Machine-learning estimates for known or invented materials (not simulated directly).

* Fe₂InB in Pm-3m, cubic: ML-DFT (r2SCAN) abs. cross section per particle volume (small sphere in water, 400–700 nm) 14.6 μm²/μm³
* VRuIr2 in Ama2: ML-DFT (r2SCAN) Fermi-level density of states g(EF) in the presence of SOC 0.67 per eV per atom